# Machine-learning estimates for materials that may not exist

I-42d AgAlTe2(101) on P6322 BaAl2O4(0001) / ML-r2SCAN+rVV10 with HSE06 band edges / valence band offset ΔE<sub>v</sub> (positive if lower in the substrate) 2.9 eV
P41212 SiO2(001) on P4mm BaTiO3(100) / ML-r2SCAN+rVV10 with HSE06 band edges / valence band offset ΔE<sub>v</sub> (positive if lower in the substrate) -1.7 eV
I-42d MgGeAs2(100) on Pnma GeSe(100) / ML-r2SCAN+rVV10 with HSE06 band edges / valence band offset ΔE<sub>v</sub> (positive if lower in the substrate) 0.0 eV
I-42d CuInTe2(001) on Fd-3m Ge(110), fit 2 / ML-r2SCAN+rVV10 with HSE06 band edges / valence band offset ΔE<sub>v</sub> (positive if lower in the substrate) -0.3 eV